Properties predicted by machine learning for materials that may not exist

[ML-r2SCAN+rVV10] Al13Na20O2 (Cc): heat of formation = -0.27 eV atom⁻¹